- monoclinic Sr$_{3}$GaFeCu$_{2}$O$_{7}$ (#10), (100) slab, from the bulk band edges: ML-r2SCAN VBM depth below vacuum 4.00 eV